A fitted model's guesses (not first-principles results)

compound & symmetry & functional & magnetic polarization J [T] \\
\hline
Ba$_{2}$F$_{10}$NiRhTl$_{2}$ & #160 & ML-r2SCAN meta-GGA & 0.058 \\